Neural-network predictions for known or invented materials (not first-principles results):

Calculations on Y2Sc4GeP4 in P1 with ML-HSE yield an estimated VBM–CBM gap of 0.00 eV.
With ML-r²SCAN, we obtain for Lu2Mg2O5 in Pccn a formation energy from the elements of -3.37 eV/atom.
Calculations on Zn vacancy in ZnMoN2 in P63/mmc with ML-HSE (remark: further charges may be stable) yield a (-/0) level relative to the valence band maximum of 0.01 eV.
With ML-HSE, we obtain for monoclinic MgMnSi2O6 in #15 an estimated VBM–CBM gap of 4.52 eV.
Calculations on monoclinic Zn4Bi6Te5S8 (001) in #8 with ML-r²SCAN yield an ionisation energy of 5.46 eV.
With ML-r²SCAN+rVV10, we obtain for rhombohedral BaCN2 (10-14) in #166 an ionisation energy of 4.14 eV.
Calculations on orthorhombic Sc3IrSi2 (010) in #65 with ML-r²SCAN yield a surface energy of 1.23 J/m².
Calculations on trigonal Ni4VN3 in #162 with ML-r²SCAN yield a formation energy from the elements of -0.17 eV/atom.
With ML-r²SCAN, we obtain for V13Cr3 in Amm2 an estimated VBM–CBM gap of 0.00 eV.
Calculations on trigonal SmH3 (10-10) (from the bulk band edges) with ML-r²SCAN (remark: 4f levels left out) yield an ionisation energy of 2.50 eV.
Calculations on the LaZn (110)/MgO (100) contact with ML-r²SCAN+rVV10 with HSE06 band edges (remark: this method failed a lab check) yield an E_c − E_F at the interface of 2.34 eV.
With ML-DD-RSH-CAM, we obtain for Se vacancy in YSc3Al2Te3Se6 in P21/c (remark: further charges may be stable) a (0/+) level relative to the valence band maximum of 1.61 eV.
Calculations on monoclinic YAgSi in #14 with ML-r²SCAN yield an estimated VBM–CBM gap of 0.00 eV.
Calculations on the (01-15) surface of Na3In3TcO8 in R-3m with ML-r²SCAN yield a F adsorption energy (r2SCAN) of -0.90 eV.
With ML-r²SCAN+rVV10, we obtain for monoclinic Ba2AsSe5 in #8 a formation energy from the elements of -1.22 eV/atom.
Calculations on Y4Cr in I4/m with ML-r²SCAN yield an unscreened plasma frequency of 2.03 eV.
With ML-r²SCAN with HSE06's shift, we obtain for amorphous Se0.48Sb0.29Si0.23 (remark: a learned potential made the glass; this method failed a lab check) an estimated Tauc bandgap E_g of 1.12 eV.
With ML-r²SCAN+rVV10, we obtain for amorphous Ga0.53Si0.31W0.16O1.9 (remark: a learned potential made the glass) a density ρ of 4.20 g/cm³.
With ML-r²SCAN+rVV10, we obtain for trigonal Ba14In9Sb7Te35Se3 in #147 a CBM effective mass of 0.37 mₑ.
Calculations on orthorhombic SrCaMo2O8 in #42 with ML-r²SCAN yield a hole effective mass of 4.4 mₑ.
Calculations on monoclinic Cs2K3YbZn3F14 in #12 with ML-HSE yield an estimated VBM–CBM gap of 5.56 eV.
Calculations on amorphous Fe0.73B0.2W0.07 with ML-r²SCAN (remark: a learned potential made the glass) yield a formation energy relative to the pure elements of 0.08 eV/atom.
Calculations on Li on Mg's site in MgGeO3 in C2/c (in the growth that favours it most) with ML-r²SCAN with HSE06 band edges (remark: further charges may be stable) yield a defect formation energy at mid-gap of 0.81 eV.
Calculations on Ir and Si on each other's sites in Ir3Si in I4/mcm (charge: 0) with ML-r²SCAN yield a swap energy ΔE_swap for two nearby atoms of 2.29 eV.
Calculations on the neutral point defect V_U in monoclinic Li3Mg2US6 in #12 (U-rich) with ML-r²SCAN yield an E_f of 8.30 eV.
Calculations on triclinic Mg6Cu4Pt5O20 in #2 with ML-r²SCAN yield an elastic shear modulus of 62 GPa.
Calculations on amorphous Te0.49As0.29Sb0.16Si0.06 with an ML model of a learned potential yield a density ρ of 5.40 g/cm³.
With ML-r²SCAN, we obtain for orthorhombic La5Ta3InAu3 in #25 an orientation-averaged linear expansion coefficient α(300 K) of 9.8 ppm/K.
With ML-r²SCAN, we obtain for cubic BaSr4Sc3Zn4Au4 in #216 an unscreened plasma frequency of 2.47 eV.
With ML-r²SCAN, we obtain for monoclinic La2Ga3Si2 in #12 an unscreened plasma frequency of 4.01 eV.
With ML-r²SCAN, we obtain for cubic Fe2LaSn (110) in #225 a WF of 2.97 eV.
Calculations on the neutral point defect V_La in tetragonal LaTi11 in #141 (La-rich) with ML-r²SCAN yield an E_f of 2.77 eV.